UPd2Ge2 (uranium palladium germanide) (I4/mmm) by ML-r²SCAN -> Fermi-level spin polarization magnitude 0.0 %